* FMg4Bi2 (P42/mnm, #136): ML-r²SCAN ε″ (interband, 2 eV) 17.5
* AgTiHf2N (P4/mmm, #123): ML-r²SCAN ε″ (interband, 2 eV) 19.0
* La2SeC (Pmmn, #59): ML-r²SCAN+rVV10 ε″ (interband, 2 eV) 5.97
* Al2RhPd3 (P21/m, #11): ML-r²SCAN ε″ (interband, 2 eV) 19.7
* Ba5Ga2Ge5 (Pmmm, #47): ML-r²SCAN ε″ (interband, 2 eV) 12.7
* CaY2Zn4Pd5 (P4/nmm): ML-r²SCAN ε″ (interband, 2 eV) 10.6
* RuIn3AlSr (Pmma, #51): ML-r²SCAN ε″ (interband, 2 eV) 25.2
* In4Ag3NiCu2 (P-4m2, #115): ML-r²SCAN ε″ (interband, 2 eV) 14.9